## Si0.79Zn0.21O1.79 glass
ML-DFT (r2SCAN) results
remark: a learned potential made the glass
static k value: 4.94

## aluminum silicon oxynitride glass (Si/(Al+Si) = 0.14, N/(N+O) = 0.17)
ML-DFT (r2SCAN) results
remark: a learned potential made the glass
static k value: 8.4

## niobium oxynitride glass (N/(N+O) = 0.14)
ML-DFT (r2SCAN) results
remark: a learned potential made the glass
static k value: 27.6

## amorphous As20Te46S34
ML-DFT (r2SCAN) results
remark: a learned potential made the glass
static k value: 20.9

## Zn0.43Si0.27Sn0.2In0.1O1.52 glass
ML-DFT (r2SCAN) results
remark: a learned potential made the glass
static k value: 10.9

## amorphous Co60Y40 oxide
ML-DFT (r2SCAN) results
remark: a learned potential made the glass
static k value: 16.7

## amorphous Te54Nb37N9 oxide
ML-DFT (r2SCAN) results
remark: a learned potential made the glass
static k value: 25.3

## amorphous Zn59N37H4 at 2.860 g/cm³
ML-DFT (r2SCAN) results
remark: a learned potential made the glass
static k value: 16.4

## Si0.54Sn0.46O2 glass
ML-DFT (r2SCAN) results
remark: a learned potential made the glass
static k value: 7.6

## Se0.41Te0.29Sn0.16Si0.14 glass
ML-DFT (r2SCAN) results
remark: a learned potential made the glass
static k value: 18.7

## silicon aluminum yttrium oxynitride glass (Al/(Si+Al+Y) = 0.25, Y/(Si+Al+Y) = 0.21, N/(N+O) = 0.18)
ML-DFT (r2SCAN) results
remark: a learned potential made the glass
static k value: 8.8

## amorphous 44.9HfO2–42.7SiO2–12.4Sc2O3 (mol%)
ML-DFT (r2SCAN) results
remark: a learned potential made the glass
static k value: 11.7

## Zn0.74Sn0.17W0.09O1.35 glass
ML-DFT (r2SCAN) results
remark: a learned potential made the glass
static k value: 14.8

## Ta0.72La0.28O2.22 glass
ML-DFT (r2SCAN) results
remark: a learned potential made the glass
static k value: 19.8

## P0.53Se0.34Ge0.13 glass
ML-DFT (r2SCAN) results
remark: a learned potential made the glass
static k value: 10.0

## amorphous Zn74Si26 oxynitride with 41% N
ML-DFT (r2SCAN) results
remark: a learned potential made the glass
static k value: 11.5